Estimated by a model fitted to DFT

surrogate hybrid DFT (HSE06) predicts that a defect pair of cadmium substituting for hafnium and the oxygen self-interstitial in monoclinic HfO2 in No. 14 has an association energy (Cd_{Hf}[−2] + O_{i}[0] ⇌ (Cd_{Hf}–O_{i})[−2], isolated defects minus complex) of 0.38 eV.

ML-hybrid DFT (HSE06) predicts that a defect pair of strontium substituting for hafnium and a silicon vacancy defect in hafnon (HfSiO4) has an association energy (Sr_{Hf}[+1] + Vac_{Si}[0] ⇌ (Sr_{Hf}–Vac_{Si})[+1], isolated defects minus complex) of 2.14 eV.

ML-estimated hybrid DFT (HSE06) gives C on Si's site next to interstitial vanadium (V, which isn't a vacancy) in 4H-SiC in P63mc an association energy (C_{Si}[0] + vanadium_{i}[+2] ⇌ (C_{Si}–vanadium_{i})[+2], isolated defects minus complex) of 1.86 eV.

ML-predicted hybrid DFT (HSE06) predicts that a defect pair of zinc substituting for gallium and manganese in an interstitial position in beta-Ga2O3 has an association energy (Zn_{Ga}[−1] + Mn_{i}[+3] ⇌ (Zn_{Ga}–Mn_{i})[+2], isolated defects minus complex) of 1.83 eV.

estimated hybrid DFT (HSE06) gives a defect pair of gallium substituting for oxygen and phosphorus substituting for magnesium in MgO in No. 225 an association energy (Fermi level at the conduction band minimum, isolated defects minus complex) of 2.14 eV.

estimated hybrid DFT (HSE06) predicts that a defect pair of cobalt in an interstitial position and nitrogen in an interstitial position in Si-I has an association energy (Co_{i}[+1] + N_{i}[−1] ⇌ (Co_{i}–N_{i})[0], isolated defects minus complex) of 1.56 eV.

ML-hybrid DFT (HSE06) gives Ca on Al's site next to interstitial Be in alpha-Al2O3 in R-3c an association energy (Fermi level in the middle of the gap, isolated defects minus complex) of 1.24 eV.

ML-predicted hybrid DFT (HSE06) gives a defect pair of potassium in an interstitial position and lithium in an interstitial position in HfZrO4 in No. 7 (ordered alloy) an association energy (K_{i}[+1] + Li_{i}[−1] ⇌ (K_{i}–Li_{i})[0], isolated defects minus complex) of 0.52 eV.